orthorhombic NdNiGe₂(0 1 1) surface (Cmcm) by ML-r2SCAN => WF 3.50 eV
Hf₂Cu contact on 4H-SiC(000-1) by ML-r2SCAN with HSE06 band edges (remark: this method failed a lab check) => Schottky barrier to the conduction band 1.00 eV